Estimated by a model fitted to DFT

- bcc Nb(110) on a bcc Li(110) substrate: estimated r2SCAN+rVV10 separation work 1.7 J/m²
- Fm-3m Al(111) on R-3m Ba3Nb2O8(01-12): estimated r2SCAN+rVV10 (remark: this method failed a lab check: work of separation) separation work 0.7 J/m²
- Zr(0001) on top of In2O3(110) (bixbyite structure): estimated r2SCAN+rVV10 (remark: this method failed a lab check: a work of adhesion's change between two substrates) ideal work of separation (W_sep) 4 J/m²
- tetragonal YPO4(110) on a rhombohedral Bi2Te3(0001) substrate: estimated r2SCAN+rVV10 separation work 0.2 J/m²
- Fm-3m PaAs(100) on Fm-3m Co2FeAl(111): estimated r2SCAN+rVV10 separation work 4.1 J/m²
- hexagonal Ho(0001) on a rhombohedral KLuS2(10-14) substrate: estimated r2SCAN+rVV10 (remark: this method failed a lab check: work of separation) separation work 1 J/m²
- Pt3Sn(111) on top of B-terminated MoB2(0001) (rhombohedral MoB2 type): estimated r2SCAN+rVV10 (remark: this method has passed no lab check, and failed one on pairs that react) ideal work of separation (W_sep) 2.6 J/m²
- P63mc InN(11-20) on I-43m Li3NbO4(100): estimated r2SCAN+rVV10 separation work 0.8 J/m²
- cubic SrO(100) on an orthorhombic Ca2Sn(001) substrate: estimated r2SCAN+rVV10 separation work 0.7 J/m²
- tetragonal Th2N2Te(101) on a SiC(110) (F-43m) substrate: estimated r2SCAN+rVV10 separation work 1.2 J/m²
- rhombohedral Sr3P2O8(0001) on a triclinic CaGe2O5(010) substrate: estimated r2SCAN+rVV10 separation work 0.5 J/m²
- I4/mcm Mo5Ge3(100) on I4/mcm Fe2B(001): estimated r2SCAN+rVV10 separation work 3.5 J/m²
- fcc Pb(111) on a fluorite-type PrH2(111) substrate: estimated r2SCAN+rVV10 separation work 1 J/m²
- bcc Na(110) on an orthorhombic CsCuO(100) substrate: estimated r2SCAN+rVV10 (remark: this method failed a lab check: work of separation) separation work 0.5 J/m²
- tetragonal Pb2ZrTiO6(100) [perovskite (110)] on a cubic ZnGa2O4(110) substrate: estimated r2SCAN+rVV10 separation work 2.7 J/m²
- kagome CoSn(0001) on a bcc Ta(110) substrate: estimated r2SCAN+rVV10 separation work 5.1 J/m²
- cubic ZrC(100) on an orthorhombic Si2N2O(110) substrate: estimated r2SCAN+rVV10 (remark: this method failed a lab check: work of separation) separation work 1.7 J/m²
- cubic YMg(100) on a rhombohedral Sb2Te3(0001) substrate: estimated r2SCAN+rVV10 (remark: this method failed a lab check: work of separation) separation work 2.6 J/m²
- tetragonal V3B2(100) on a monoclinic Nb6C5(11-1) substrate: estimated r2SCAN+rVV10 separation work 4.7 J/m²
- CuAu(101) on top of Si3N4(0001) (β-silicon nitride structure): estimated r2SCAN+rVV10 (remark: this method failed its lab check) ideal work of separation (W_sep) 1.3 J/m²
- P42/mnm CrO2(100) on Fm-3m ScSb(100): estimated r2SCAN+rVV10 separation work 1.8 J/m²
- monoclinic Ga4GeO8(201) on a tetragonal NiSi3P4(100) substrate: estimated r2SCAN+rVV10 separation work 0.9 J/m²
- hexagonal Ta4AlC3(0001) on a rhombohedral LaCuO3(10-14) substrate: estimated r2SCAN+rVV10 separation work 5.3 J/m²
- orthorhombic Sc2Se3(001) on a tetragonal CuInS2(110) substrate: estimated r2SCAN+rVV10 separation work 1.2 J/m²